ML estimates for possibly hypothetical materials (not calculations).

With ML-r2SCAN meta-GGA, we obtain for Y5AgAl4 [P4/mmm] an interband ε_2 at 0.5 eV of 25. Calculations on La2Y3Al25Co7 [R-3m] with ML-r2SCAN meta-GGA yield an interband ε_2 at 0.5 eV of 58. Calculations on MgBi4 [C2/c] with ML-r2SCAN+rVV10 yield an interband ε_2 at 0.5 eV of 79. Calculations on La2Nb4GaAs3 [P-4m2] with ML-r2SCAN meta-GGA yield an interband ε_2 at 0.5 eV of 45. With ML-r2SCAN meta-GGA, we obtain for LaAu8Ga4 [I4/mmm] an interband ε_2 at 0.5 eV of 99. With ML-r2SCAN+rVV10, we obtain for Sr6In2P [P-3m1] an interband ε_2 at 0.5 eV of 20. With ML-r2SCAN meta-GGA, we obtain for Ca5In2Rh3Sn [P-6m2] an interband ε_2 at 0.5 eV of 62. With ML-r2SCAN meta-GGA, we obtain for In3Pt2Ge2 [C2/m] an interband ε_2 at 0.5 eV of 69. Calculations on LaIrSiO [P4/nmm] with ML-r2SCAN meta-GGA yield an interband ε_2 at 0.5 eV of 2.2. With ML-r2SCAN+rVV10, we obtain for Ca4Eu2As3O2 [I4/mmm] an interband ε_2 at 0.5 eV of 7. Calculations on Mg2AgAu4 [I4/mmm] with ML-r2SCAN meta-GGA yield an interband ε_2 at 0.5 eV of 66. Calculations on Al2Ga3Pd5Au10 [Pm] with ML-r2SCAN meta-GGA yield an interband ε_2 at 0.5 eV of 102.